# Values estimated by a neural network for materials that may not exist

ML-r²SCAN shifted to the HSE06 gap run on ZnB2P3H2S2N7 [P-1] finished: ideal solar conversion efficiency of a 0.5 micron thick PV cell without phonon-assisted absorption = 0 %